Estimates, from a fitted model

Columns: ML-estimated low-frequency dielectric constant; ML-estimated bandgap [electron volts]; ML-estimated formation enthalpy [eV per atom]; ML-estimated bulk modulus [GPa]
orthorhombic TaZrBiO6 [Pnma] is 79 3.23 -2.77 136
Li4Sr(TmTe3)2 is 14 1.66 -1.41 33.5
Na2Li3Br3O7 is 6.3 4.97 -1.03 32.8
PbSn0.47Pt0.53O3 is 50 1.71 -1.22 133
TmPO is 19 0.87 -2.61 119
CaHfO8Ta2 is 26 4.66 -3.40 158
KBi2NbO6 is 55 3.03 -1.98 59
AgCo4InO8 [F-43m] is 11 1.38 -1.29 187